Estimates, from a fitted model

Caption: Rb3Al2SbAs2 unit cell. ML-estimated surface electron affinity: 1.2 eV.
ML-estimated electron affinity E_A of AgC5N5Na2S5Zn is 3.25 eV at RT.